Ba$_2$YTaS$_6$ (No. 14); ML-r²SCAN; optical permittivity ε$_{opt}$: 7.92
MgSn$_2$O$_5$ (No. 67); ML-r²SCAN; optical permittivity ε$_{opt}$: 3.53
Cd$_2$TiO$_4$ (No. 70); ML-HSE06; optical permittivity ε$_{opt}$: 3.91
TlKAgSeBr (No. 186); ML-r²SCAN; electronic dielectric permittivity ε$_{el}$ (r2SCAN meta-GGA): 5.37
CuHfO$_3$ (No. 2); ML-PBEsol+U; optical permittivity ε$_{opt}$: 5.82
Gd$_2$UHfO$_8$ (No. 25); ML-HSE06; optical permittivity ε$_{opt}$: 4.66
Si$_2$Mg$_2$(CS$_2$)S$_2$ (No. 166); ML-HSE06; optical permittivity ε$_{opt}$: 5.09
CdC$_5$Br$_4$H$_5$Cl$_3$ (No. 14); ML-r²SCAN; electronic dielectric permittivity ε$_{el}$ (r2SCAN meta-GGA): 3.04
Y$_6$WO$_{12}$ (No. 148); ML-r²SCAN; electronic dielectric permittivity ε$_{el}$ (r2SCAN meta-GGA): 4.20
Li$_4$Gd$_3$Ti$_3$ReO$_{16}$ (No. 129); ML-HSE06; optical permittivity ε$_{opt}$: 4.32
Rb$_7$Au$_5$O$_2$ (No. 160); ML-HSE06; optical permittivity ε$_{opt}$: 3.91
AgBS$_2$ (No. 122); ML-r²SCAN; optical permittivity ε$_{opt}$: 7.12
ZnCu$_7$Bi$_8$O$_{20}$ (No. 33); ML-HSE06; optical permittivity ε$_{opt}$: 5.28
BaCuYS3 (Cmcm); ML-r²SCAN; optical permittivity ε$_{opt}$: 5.98
SP$_4$ (No. 9); ML-HSE06; optical permittivity ε$_{opt}$: 7.03
Ba$_2$NiO$_3$ (No. 15); ML-r²SCAN; electronic dielectric permittivity ε$_{el}$ (r2SCAN meta-GGA): 4.69
Be$_6$Si$_3$Te$_5$S$_7$ (No. 33); ML-r2SCAN and r2SCAN+rVV10; optical permittivity ε$_{opt}$: 6.34
FeOsAl$_4$ (No. 141); ML-r²SCAN; optical permittivity ε$_{opt}$: 18.8
RbAuTe (Pmma); ML-r²SCAN; electronic dielectric permittivity ε$_{el}$ (r2SCAN meta-GGA): 5.87
ZnGeAsP (No. 24); ML-r²SCAN; electronic dielectric permittivity ε$_{el}$ (r2SCAN meta-GGA): 11.7
Rb$_3$TlInAgS$_5$ (No. 82); ML-r²SCAN; electronic dielectric permittivity ε$_{el}$ (r2SCAN meta-GGA): 4.96
Sr$_3$CrO$_6$ (No. 63); ML-r²SCAN; electronic dielectric permittivity ε$_{el}$ (r2SCAN meta-GGA): 4.06
OsSi$_2$S$_2$ (No. 14); ML-r²SCAN; electronic dielectric permittivity ε$_{el}$ (r2SCAN meta-GGA): 13.0
ZrVGaNi$_2$Sb (No. 146); ML-r²SCAN; optical permittivity ε$_{opt}$: 25.3